# Surrogate-model predictions

| crystal | symmetry | system | theory | remark | result |
|---|---|---|---|---|---|
| monoclinic KVOBr4 | C2, monoclinic | - | ML-DFT-HSE06 | - | estimated band gap 1.7 eV |
| amorphous As73Ti27 oxide | - | - | ML-DFT-HSE06 | a learned potential made the glass | estimated gap with tail states 4.3 eV |
| orthorhombic Zn2BeWN4 | Pmn21, orthorhombic | V_{N} defect | ML-r²SCAN with HSE06 band edges | further charges may be stable | transition level above valence band (0/-1) 3.0 eV |
| amorphous Ge0.16As0.26Sb0.05Se0.53 | - | - | an ML model of a learned potential | - | density 4.3 g/cm³ |
| Sn3GeTe4 | R-3m | - | ML-optB86b-vdW | - | estimated band gap 0.0 eV |
| MoAl5 on CdZnTe2(110) | - | - | ML-r²SCAN with HSE06 band edges | this method failed a lab check | electron barrier 0.5 eV |
| Ba3SiO | C2/c | - | ML-r²SCAN+U | without LO-TO splitting | top optical phonon 348 cm-1 |
| orthorhombic Ba2In5P5 | Pnma, orthorhombic | O_{P} defect, under the most favorable growth conditions for the defect | ML-r²SCAN+rVV10 with HSE06 band edges | further charges may be stable | formation energy with Fermi level in mid gap 2.0 eV |
| Sc3Cu2RuO9 | Pmn21 | Ru and Cu on each other's sites, charge: 0 | ML-DFT-r2SCAN | - | energy to exchange two nearby atoms 1.1 eV |
| SrThZnGe4O12 | P4/nbm | - | ML-DFT-r2SCAN | - | estimated band gap 3.7 eV |
| amorphous SiO2/HfO2 with an oxide layer of 50% Gd and 50% Ta | - | - | ML-DFT-r2SCAN | a learned potential made the glass; this method failed a lab check; the HfO2 is largely crystalline | threshold shift -0.21 V |
| amorphous GeOxNy (O:N = 93:7) | - | - | ML-DFT-r2SCAN | a learned potential made the glass | formation energy -2.0 eV/atom |